Estimated by a model fitted to DFT

formula	symmetry	case	method	migration barrier [eV]
InGaAs2	P-4m2	Pt_int in the 0 charge state, ordered zinc-blende	ML-predicted r2SCAN	0.49